Calculated results with some random noise added

Calculations on S on O's site next to interstitial H in monoclinic HfO2 in P21/c with approximate hybrid DFT (HSE06) (remark: a level of S_O–H_i may be missing) yield a binding energy (isolated defects minus complex) for EF = Ev + Eg/2 of -0.06 eV.